crystalline Ti3Tl on amorphous HfO2 with 4.5 O/nm² between them
functional: ML-DFT-r2SCAN
remark: a learned potential made the glass
work of separation W<sub>sep</sub> without relaxation: 3.5 J m-2

Al<sub>2</sub>O<sub>3</sub> with a crystalline Nb<sub>3</sub>WC<sub>4</sub> metal gate
functional: ML-DFT-r2SCAN
remark: a learned potential made the glass
work of separation W<sub>sep</sub> without relaxation: 1.1 J m-2